Estimated by a model fitted to DFT

- theta-Al2O3, F–N defect pair (F_{O}–N_{i}): ML-estimated HSE06 hybrid DFT binding energy (positive if they attract) (between neutral defects) 4.66 eV
- cubic CdTe, F–N defect pair (F_{i}–N_{i}): ML-estimated HSE06 hybrid DFT (remark: shallow levels aren't counted) transition level above valence band (0/-1) 0.92 eV
- 4H-SiC, P–vacancy defect pair (PC–VC): ML-predicted HSE06 hybrid DFT binding energy (positive if they attract) (Fermi level at mid-gap) 0.46 eV
- β-Ga2O3 (C2/m), Fe on Ga's site next to Ti on Ga's site: estimated HSE06 hybrid DFT binding energy (positive if they attract) (Fe_Ga(0) + Ti_Ga(0) → Fe_Ga–Ti_Ga(0)) 0.29 eV
- beta-Si3N4, O–Zn defect pair (ON–ZnSi): surrogate HSE06 hybrid DFT binding energy (positive if they attract) (O_N(+1) + Zn_Si(-2) → O_N–Zn_Si(-1)) 2.38 eV
- zinc-blende InP (#216), Ca–Ti defect pair (CaIn–TiIn): ML-predicted HSE06 hybrid DFT binding energy (positive if they attract) (Ca_In(-1) + Ti_In(0) → Ca_In–Ti_In(-1)) 0.07 eV
- baddeleyite-type HfO2, W–Co defect pair (W_{Hf}–Co_{i}): ML-predicted HSE06 hybrid DFT (remark: shallow levels aren't counted) transition level above valence band (-1/-2) 5.15 eV
- wurtzite GaN, C–Zr defect pair (CGa–ZrGa): surrogate HSE06 hybrid DFT binding energy (positive if they attract) (Fermi level at the valence band's top) -0.12 eV
- monoclinic ZrO2 (P21/c), Ti on Zr's site next to Zn on Zr's site: ML-HSE06 hybrid DFT binding energy (positive if they attract) (Ti_Zr(0) + Zn_Zr(+1) → Ti_Zr–Zn_Zr(+1)) 0.31 eV
- diamond-cubic C, B hopping between interstitial positions, -2 charge state: ML-HSE06 hybrid DFT migration barrier 2.95 eV
- rutile GeO2 (P42/mnm), Sb on Ge's site next to Zn on Ge's site: surrogate HSE06 hybrid DFT binding energy (positive if they attract) (Sb_Ge(+1) + Zn_Ge(-2) → Sb_Ge–Zn_Ge(-1)) 0.95 eV
- c-In2O3, S–Si defect pair (SO–SiIn): ML-HSE06 hybrid DFT (remark: shallow levels aren't counted) transition level above valence band (+3/+1) 1.5 eV
- ZrSiO4 (I41/amd), Al migration by the interstitial mechanism, zircon-type, charge +1: surrogate r2SCAN meta-GGA migration barrier 1.31 eV
- hexagonal La2O3, O-vacancy-assisted migration of O-site Se, -2 charge state: ML-predicted HSE06 hybrid DFT migration barrier 3.12 eV
- rhombohedral perovskite LaAlO3, Cd–Cd defect pair (CdLa–CdLa): estimated HSE06 hybrid DFT binding energy (positive if they attract) (Cd_La(0) + Cd_La(0) → Cd_La–Cd_La(0)) 0.55 eV
- zinc-blende Si0.5Ge0.5, Bi–Y defect pair (BiSi–YGe), ordered arrangement of the alloy atoms: ML-estimated HSE06 hybrid DFT binding energy (positive if they attract) (Bi_Si(+1) + Y_Ge(-1) → Bi_Si–Y_Ge(0)) 0.67 eV
- C54 TiSi2, Si-vacancy-assisted migration of Si-site Ni: ML-r2SCAN meta-GGA migration barrier 1.12 eV
- rutile SnO2 (P42/mnm), Al on Sn's site next to Si on Sn's site: ML-estimated HSE06 hybrid DFT binding energy (positive if they attract) (Fermi level at the conduction band's bottom) 0.07 eV
- ZnS (F-43m), Ru migration by the interstitial mechanism, zinc-blende, charge 0: surrogate r2SCAN meta-GGA migration barrier 1 eV
- InGaZnO4 (P2/m), Re on Ga's site next to interstitial F, an ordered alloy: estimated HSE06 hybrid DFT binding energy (positive if they attract) (Re_Ga(+3) + F_i(-1) → Re_Ga–F_i(+2)) 1.26 eV
- diamond cubic Si, Ag–C defect pair (AgSi–CSi): surrogate HSE06 hybrid DFT binding energy (positive if they attract) (between neutral defects) 0.77 eV
- ordered Hf0.5Zr0.5O2 (#7), S–vacancy defect pair (SO–VO), ordered arrangement of the alloy atoms: ML-estimated HSE06 hybrid DFT (remark: shallow levels aren't counted) transition level below conduction band (+8/+6) 4.78 eV
- TiO2 (I41/amd), Br migration by the vacancy mechanism, anatase, on O's site, paired with a vacancy of O, charge +3: estimated r2SCAN meta-GGA migration barrier 1.99 eV
- quartz (SiO2) (#154), Ag–vacancy defect pair (AgSi–VO): ML-HSE06 hybrid DFT (remark: shallow levels aren't counted) transition level below conduction band (+1/-1) 5.32 eV
- ZnTe (F-43m), Ta migration by the vacancy mechanism, zinc-blende, on Zn's site, paired with a vacancy of Zn, charge +1: estimated HSE06 hybrid DFT migration barrier 1.64 eV
- zinc-blende GaAs (#216), La–Ti defect pair (LaGa–TiGa): estimated HSE06 hybrid DFT (remark: shallow levels aren't counted) transition level above valence band (+1/0) 0.74 eV
- cuprite Cu2O, F–Na defect pair (FO–NaCu): estimated HSE06 hybrid DFT (remark: shallow levels aren't counted) transition level below conduction band (0/-1) 0.96 eV
- HfSiO4 (I41/amd), B on Hf's site next to Zr on Si's site: surrogate HSE06 hybrid DFT binding energy (positive if they attract) (Fermi level at the valence band's top) 1.1 eV
- CuAu-I ordered In0.5Ga0.5As (#115), La–Nb defect pair (LaGa–NbGa), ordered arrangement of the alloy atoms: ML-estimated HSE06 hybrid DFT binding energy (positive if they attract) (between neutral defects) 0.09 eV